Learned estimates of DFT results for possibly hypothetical materials (not simulated directly):

* a-SiO2-SrO-MgO (molar ratio 48:45:7): ML-r²SCAN (remark: a learned potential made the glass) estimated band gap including tail states 4.24 eV
* amorphous As14Sb23Ge5Se58: ML-r2SCAN+D3 (remark: a learned potential made the glass) estimated energy gap excluding band tails 1.59 eV
* amorphous Si64La25Al11 oxide: ML-r²SCAN (remark: a learned potential made the glass) estimated band gap including tail states 4.47 eV
* amorphous Ge57Sc33Ta10 oxide: ML-r²SCAN (remark: a learned potential made the glass) estimated band gap including tail states 3.80 eV
* a-Si0.49Al0.46Ti0.05O1.54N0.15: ML-r²SCAN (remark: a learned potential made the glass) estimated band gap including tail states 2.75 eV
* a-Se61Ge26As13: ML-HSE06 (remark: a learned potential made the glass) estimated energy gap excluding band tails 2.18 eV
* a-Te62Ge31As7: ML-r2SCAN+D3 (remark: a learned potential made the glass) estimated energy gap excluding band tails 0.92 eV
* Ga88Sb12 metallic glass: ML-r2SCAN+D3 (remark: a learned potential made the glass) estimated energy gap excluding band tails 1.59 eV